Properties predicted by machine learning for materials that may not exist.

ML-r²SCAN gives the Al host with Au solute at T = 850 K a ΔG_seg (bulk → GB) of -0.4 eV.
ML-r²SCAN predicts that the Al host with O solute at T = 450 K has a ΔG_seg (bulk → GB) of -0.4 eV.
ML-r²SCAN gives the Rh host with I solute at T = 550 K a ΔG_seg (bulk → GB) of -1.3 eV.
ML-r²SCAN gives the Ag host with Br solute at T = 600 K a ΔG_seg (bulk → GB) of -0.5 eV.
ML-r²SCAN predicts that the Al host with Sc solute at T = 400 K has a ΔG_seg (bulk → GB) of -0.4 eV.
ML-r²SCAN gives the Au host with Zn solute at T = 750 K a ΔG_seg (bulk → GB) of -0.2 eV.
ML-r²SCAN gives the Co host with O solute at T = 650 K a ΔG_seg (bulk → GB) of -1.0 eV.
ML-r²SCAN predicts that the Au host with Al solute at T = 650 K has a ΔG_seg (bulk → GB) of -0.3 eV.